# Values estimated by a neural network (not simulated directly)

Compound	Symmetry	Case	Theory	Remark	Acceptor ionization energy (0/-) [eV]
C15H13Cl	Cc	V_C defect	ML-DD-RSH-CAM	further charges may be stable	4.44
aluminum arsenide (AlAs)	R3m	V_As defect	ML-DFT-HSE06	further charges may be stable	1.43
In2SnO5	Cmcm	As_O defect	ML-r²SCAN with HSE06 band edges	further charges may be stable	2.37
TaI2Cl2	Immm	Se on Cl's site	ML-r²SCAN+rVV10 with HSE06 band edges	further charges may be stable	1.15
In3GaO6	Ia-3	Cu on Ga's site	ML-r²SCAN with HSE06 band edges	further charges may be stable	2.25
gallium arsenide (GaAs)	F-43m	As_i defect	ML-DFT-HSE06	further charges may be stable	0.98
SrMg2Bi2	P-3m1	Li_Sr defect	ML-DD-RSH-CAM	further charges may be stable	0.00
zinc pyroarsenate (Zn2As2O7)	C2/c	Tb_Zn defect	ML-DD-RSH-CAM	further charges may be stable; 4f levels left out	5.38
BaAg2SiS4	I222	Ba vacancy	ML-r²SCAN with HSE06 band edges	further charges may be stable	0.03
YAg3P2S8	C2/c	P on Y's site	ML-DD-RSH-CAM	further charges may be stable	2.54
CdInSeF	P4/nmm	Se vacancy	ML-r²SCAN with HSE06 band edges	further charges may be stable	0.85
GaSeS	P21/c	Li on Ga's site	ML-r²SCAN with HSE06 band edges	further charges may be stable	0.75
GeSeS	P21/c	N on Se's site	ML-DD-RSH-CAM	further charges may be stable	1.41
Rb3Be2PaO6	P-3m1	Sb on Pa's site	ML-r²SCAN with HSE06 band edges	further charges may be stable	2.69
Cs5InTe3	P1	Mg_In defect	ML-DFT-HSE06	further charges may be stable	1.26
Cu2HgSiSe2S2	Fmm2	N_Se defect	ML-r²SCAN with HSE06 band edges	further charges may be stable	0.29